Machine-learning estimates, not calculations

Crystal	Symmetry	System	Theory	Remark	Result
ZrN	Fm-3m	vacancy-mediated vanadium diffusion on the Zr sublattice, rock-salt	ML-estimated r2SCAN	-	migration barrier 3.85 eV
baddeleyite-type HfO2	-	complex formed by a Lu atom occupying a Hf lattice site and interstitial K	surrogate HSE06	shallow levels aren't counted	trap level Et − Ev (+/0) 0.31 eV
InP	F-43m	migration of the Mn_In–V_In pair, zinc-blende, charge state -4	ML-r2SCAN	-	migration barrier 1.8 eV
hafnon (HfSiO4)	-	complex formed by a Cd atom occupying a Hf lattice site and a Ti atom occupying a Hf lattice site	surrogate HSE06	-	binding energy Eb (p-type limit, EF = Ev, isolated defects minus complex) 0.08 eV
2H-WSe2	-	complex formed by an As atom occupying a Se lattice site and interstitial H	ML-predicted HSE06	-	binding energy Eb ((As_Se–H_i)^0 from As_Se^- + H_i^+, isolated defects minus complex) 1.16 eV
4H-SiC	P63mc	F on Si's site next to P on Si's site	ML-estimated HSE06	shallow levels aren't counted	trap level Et − Ev (0/−) 2.73 eV
β-Ga2O3	-	complex formed by a C atom occupying a Ga lattice site and a Sn atom occupying a Ga lattice site	surrogate HSE06	-	binding energy Eb ((C_Ga–Sn_Ga)^2+ from C_Ga^+ + Sn_Ga^+, isolated defects minus complex) -0.12 eV
zinc-blende GaAs	-	complex formed by a Mg atom occupying a Ga lattice site and a Nb atom occupying a Ga lattice site	ML-estimated HSE06	shallow levels aren't counted	trap level Et − Ev (0/−) 1.01 eV